ordered Al2PI1.5Br1.5 (I-4, tetragonal), Te(I)
functional: an ML model of the study of a defect (r2SCAN, against HSE06's band edges)
remark: further charges may be stable
defect's formation energy in mid-gap, under the growth that favours it: 0.67 eV

PtHf4N3 (P63/mmc), (10-10) surface
functional: ML-r2SCAN
surface energy: 1.88 J/m²